Machine-learning estimates, not calculations

ML-HSE run on monoclinic hafnia, complex of Te substituting for O and Ti substituting for Hf (remark: shallow levels aren't counted) finished: (0/−) charge transition level above the VBM = 3.89 eV
surrogate HSE run on alpha-SnO (space group P4/nmm), interstitial Cr next to interstitial K (remark: shallow levels aren't counted) finished: (3+/2+) charge transition level above the VBM = 0.27 eV
estimated HSE run on monoclinic zirconium dioxide (space group P2_1/c, No. 14), complex of Ba substituting for Zr and Ge substituting for Zr (remark: shallow levels aren't counted) finished: (2−/4−) charge transition level above the VBM = 4.3 eV
ML-estimated HSE run on β-silicon nitride, complex of a missing N atom and Cr in an interstitial position (remark: shallow levels aren't counted) finished: (2+/+) charge transition level above the VBM = 1.12 eV
ML-predicted HSE run on alpha-aluminum oxide (space group R-3c, No. 167), complex of Br substituting for O and N substituting for O (remark: shallow levels aren't counted) finished: (4+/2+) charge transition level above the VBM = 0.7 eV
estimated HSE run on wurtzite aluminum nitride (space group P6_3mc, No. 186), complex of Be substituting for Al and In substituting for Al (remark: shallow levels aren't counted) finished: (0/−) charge transition level above the VBM = 1.03 eV
ML-predicted HSE run on tungstenite (tungsten disulfide) (space group P6_3/mmc, No. 194), complex of Mg substituting for W and a W-on-S antisite defect (remark: shallow levels aren't counted) finished: (−/2−) charge transition level above the VBM = 0.91 eV
ML-HSE run on 4H-SiC (space group P63mc), Be on Si's site next to N on Si's site (remark: shallow levels aren't counted) finished: (+/0) charge transition level above the VBM = 0.02 eV
ML-predicted HSE run on β-Ga2O3 (space group C2/m), Al on Ga's site next to Sr on Ga's site (remark: shallow levels aren't counted) finished: (+/0) charge transition level above the VBM = 0.62 eV
estimated HSE run on anatase (titanium dioxide), complex of Si substituting for O and Y substituting for Ti (remark: shallow levels aren't counted) finished: (5+/3+) charge transition level above the VBM = 2.45 eV
ML-HSE run on sinoite (disilicon dinitride oxide), complex of P substituting for O and Ti substituting for Si (remark: shallow levels aren't counted) finished: (−/2−) charge transition level above the VBM = 5.42 eV
ML-predicted HSE run on hexagonal gallium nitride, complex of Mg substituting for Ga and Mn in an interstitial position (remark: shallow levels aren't counted) finished: (0/−) charge transition level above the VBM = 2.87 eV
estimated HSE run on rhombohedral LAO, complex of As substituting for O and a missing O atom (remark: shallow levels aren't counted) finished: (7+/5+) charge transition level above the VBM = 0.77 eV
ML-estimated HSE run on diamond cubic silicon, complex of Ge on a lattice site and vanadium in an interstitial position (remark: shallow levels aren't counted) finished: (+/0) charge transition level above the VBM = 1.01 eV
estimated HSE run on bixbyite indium(III) oxide, complex of Fe substituting for In and the O self-interstitial (remark: shallow levels aren't counted) finished: (+/0) charge transition level above the VBM = 1.23 eV
ML-HSE run on ZB gallium arsenide, complex of an As-on-Ga antisite defect and Cd substituting for Ga (remark: shallow levels aren't counted) finished: (0/−) charge transition level above the VBM = 1.1 eV